At the ML-r2SCAN+rVV10 with HSE06 band edges level, MgBe2N2(0001) (P-3m1)/Ga2AsP(100) (P-4m2) [zincblende (110)] shows a valence offset (film less substrate) of -0.78 eV. According to ML-r2SCAN+rVV10, In3Cl7 in Pna21 has a hole mass of 4.3 m_e. At the ML-r²SCAN level, the neutral N vacancy in Ca6Cd5SiSnN10 in R-3 (N-rich growth conditions) shows a formation energy of 0.86 eV. At the ML-PBEsol+U level, Tl2PbGeO4 in P3121 shows a static dielectric constant of 21.5.